Formula  Symmetry  Case  Method  Work function Φ [eV]
Na$_{3}$Pt$_{7}$Co$_{2}$  R-3m, No. 166  (01-15) slab  ML-DFT-r2SCAN  4.19
Ni$_{4}$Pd  Immm, No. 71  (105) slab  ML-DFT-r2SCAN  4.79
ZrWN$_{2}$  P4/mmm, No. 123  (110) slab  ML-DFT-r2SCAN  2.85
LaAuGe  P6$_{3}$/mmc, No. 194  (11-21) slab  ML-DFT-r2SCAN  3.43
CoNi$_{7}$Si$_{8}$  Pm, No. 6  (11-1) slab  ML-DFT-r2SCAN  4.67
Ti2As  I4/mmm  (001) surface  ML-r2SCAN+rVV10  3.18
NbNiSnPd  P6$_{3}$/mmc, No. 194  (10-10) slab  ML-DFT-r2SCAN  4.78
PaNbN₂  Pnma  (011)-oriented surface  ML-DFT-r2SCAN  2.63
AuRu$_{2}$Al$_{2}$  I4/mmm, No. 139  (001) slab  ML-DFT-r2SCAN  4.94
Sc4Pd2CuGa  R-3m  (02-21) surface  ML-DFT-r2SCAN  3.38
RhAl  Imm2  (011) surface  ML-DFT-r2SCAN  4.58
YIn17Sn18Rh4  C2/m  (111) surface  ML-DFT-r2SCAN  4.11